These calculated values have been blurred a little, so none is exact

Calculations on gallium migration by the vacancy mechanism in GeO2 (space group P42/mnm) (rutile, on Ge's site, paired with a vacancy of Ge, charge -5) with approximate r2SCAN (remark: The guest and the vacancy have formal charges of one sign, so they may repel, and be kept together only by the definition) yield a long-range migration barrier (along [1 -1 0]) of 2.39 eV.

With approximate r2SCAN, we obtain for K_int [+1] in ZnO (space group P63mc) (wurtzite) a long-range migration barrier (within the (0 0 1) plane) of 0.13 eV.

Calculations on mobile interstitial Hf in the +2 charge state in ZnTe (space group F-43m) (zinc-blende) with approximate HSE06 yield a migration barrier (in all three dimensions) of 1.19 eV.

With approximate r2SCAN, we obtain for W migration by the interstitial mechanism in Sc2O3 (space group Ia-3) (bixbyite, charge +6) (remark: r2SCAN's barrier changed by -1.05 eV from the smaller supercell to the larger, so it may not be converged in the cell's size; In r2SCAN a form with the displaced host atom further from the guest, or the host further rearranged, lies up to 1.3 eV below the lowest compact form) a migration barrier (in all three dimensions) of 2.54 eV.

With approximate r2SCAN, we obtain for the 0 state of C on N moving with a neighbouring V_N in AlN (space group P63mc) (wurtzite) a rate-limiting migration barrier (within the (0 0 1) plane) of 5.03 eV.

Calculations on mobile interstitial Ar carrying total charge 0 in LaAlO3 (space group R-3c) (rhombohedral) with approximate HSE06 yield a migration enthalpy (in all three dimensions) of 1.35 eV.

With approximate r2SCAN, we obtain for Ta hopping via vacancies in ZrO2 (space group P21/c) (monoclinic, on Zr's site, paired with a vacancy of Zr, charge -3) a migration barrier (along [0 0 1]) of 3.14 eV.

With approximate r2SCAN, we obtain for In_i, q = +1 in 4H-SiC an activation energy for migration (within the (0 0 1) plane) of 3.23 eV.

Calculations on mobile interstitial Pd [0] in Al2O3 (θ-phase) with approximate HSE06 yield an energy barrier for diffusion (excluding formation) (along [0 1 0]) of 0.28 eV.

Calculations on vacancy-assisted N on C sites (with V_C) in TiC (space group Fm-3m) (rock-salt) with approximate r2SCAN yield an energy barrier for diffusion (excluding formation) (in all three dimensions) of 4.24 eV.

With approximate HSE06, we obtain for mobile interstitial Ar with charge 0 in Y2O3 (bixbyite) a migration energy (in all three dimensions) of 1.88 eV.

With approximate HSE06, we obtain for diffusing Co interstitials, q = 0 in YF3 (orthorhombic, unpaired electrons: 1) a migration barrier (along [0 1 0]) of 0.27 eV.

With approximate r2SCAN, we obtain for Sb atom at an interstitial site carrying total charge -1 in cubic BN a migration energy (in all three dimensions) of 5.34 eV.

With approximate HSE06, we obtain for interstitially diffusing Pd, q = +2 in zircon, ZrSiO4 a migration energy (along [0 0 1]) of 0.6 eV.

Calculations on Be_Zn–V_Zn pair carrying total charge -2 in ZnSe (space group F-43m) (zinc-blende) with approximate r2SCAN yield a migration enthalpy (in all three dimensions) of 1.18 eV.

Calculations on Co on interstitial sites, q = +3 in rhombohedral LiTaO3 with approximate HSE06 (remark: At the highest saddle the closed shell isn't the lowest electronic state; If the spin changes on the way, to 2 unpaired electrons, the barrier in r2SCAN could be as low as 1.93 eV; If the spin changes on the way, to 2 unpaired electrons, the barrier in HSE06 could be as low as 1.76 eV; If the spin changes on the way, to 4 unpaired electrons, the barrier in r2SCAN in the smaller cell could be as low as 2.35 eV) yield an energy barrier for diffusion (excluding formation) (in all three dimensions) of 3.02 eV.

Calculations on Cu_W–V_W pair in W (space group Im-3m) (bcc) with approximate r2SCAN yield a rate-limiting migration barrier (in all three dimensions) of 2.1 eV.

Calculations on Ca-site Na with an adjacent Ca vacancy in charge state -3 in CaF2 (fluorite-type) with approximate HSE06 (remark: The guest and the vacancy have formal charges of one sign, so they may repel, and be kept together only by the definition) yield a migration enthalpy (in all three dimensions) of 1.6 eV.

Calculations on vacancy-assisted Ru on Cu sites (with V_Cu) in fcc Cu with approximate r2SCAN yield a hopping barrier for long-range diffusion (in all three dimensions) of 1.66 eV.